Learned estimates of DFT results for possibly hypothetical materials:

[ML-HSE06] InSnF7 [P21]: electronic permittivity = 2.30
[ML-r2SCAN] B in Ni at 800 K: free energy of segregation to grain boundaries = -1.59 eV
[ML-r2SCAN] AgZnAlMg2K2Sb4 [Ibam]: mean electron effective mass = 0.37 m_e
[ML-r2SCAN] ScPd3 on Si(110), with segregated In: interface energy = 0.13 J/m²
[ML-r²SCAN with HSE06 band edges] AlYO2Se [P21/m], V_{Al} center, in the growth environment that most promotes this defect (remark: further charges may be stable): formation energy with Fermi level in mid gap = 2.49 eV
[ML-r2SCAN] Ga2AuPdSr4 [R-3m]: plasma frequency = 3.66 eV
[ML-r2SCAN] Sc3Ge2 [Pnma]: formation energy = -0.90 eV/atom
[ML-r2SCAN] GaY3C3 [Pmma]: phonon-limited resistivity at 300 K = 37.6 μΩ cm